W(110) on Li2O(110) (antifluorite structure) by ML-r2SCAN+rVV10 with HSE06 band edges => Schottky barrier height for electrons 2.87 eV
TaLa₃O₇ in Cmcm, Y-for-Ta substitution by an ML model of the study of a defect (r2SCAN, against HSE06's band edges) (remark: further charges may be stable) => defect formation energy (DFE) with E_F at the center of the band gap, under defect-favoring growth conditions -0.77 eV
Zn3In2Si7Sn7Se6O28 in C2/m by ML-HSE06 => predicted band gap 2.47 eV
F-43m GaAs(111)B on R-3m GaGeTe(0001) by ML-r2SCAN+rVV10 with HSE06 band edges => valence band offset (GaAs relative to GaGeTe) 0.61 eV
Pb(001)–YOF(0001) (rhombohedral oxyfluoride structure) interface by ML-r2SCAN+rVV10 with HSE06 band edges => Schottky barrier height for electrons 2.85 eV
Pb3Bi2S6 in C2/m, (31-2) surface, from the bulk band edges by ML-r2SCAN+rVV10 => ionization potential 4.80 eV
V₂Ga₅/ZnTe(110) interface by ML-r2SCAN => interface energy per unit area 1.17 J/m^2
Y3ZrMg2 in P4/mmm by ML-r2SCAN => predicted band gap 0.00 eV
amorphous Al₀.₅₅Si₀.₃₉Ti₀.₀₆O₁.₃₆N₀.₂₄ by ML-r2SCAN (remark: a learned potential made the glass) => formation energy per atom -2.72 eV per atom
AuPdSrBa in Amm2 by ML-r2SCAN => shear modulus G 17.5 GPa
Pm6Sc3B3Os24Pt2 in Pm by ML-r2SCAN (remark: 4f levels left out) => predicted band gap 0.00 eV
amorphous Fe₃₇B₃₃Co₂₃Zr₇ by ML-r2SCAN (remark: a learned potential made the glass) => formation energy per atom -0.10 eV per atom
(010) Fe₂Si₃Tc₅Pd₄Pt₄ surface in Cmcm by ML-r2SCAN => surface energy σ 1.66 J/m^2
(11-22) AlSrGe surface in P-6m2 by ML-r2SCAN => surface energy σ 0.72 J/m^2
(001) MgNa₂GeSe₄ surface in C2 by ML-r2SCAN => surface energy σ 0.30 J/m^2
BiRbS₂ in P2₁/c, neutral S vacancy defect, S-rich growth conditions by ML-r2SCAN => formation energy 1.76 eV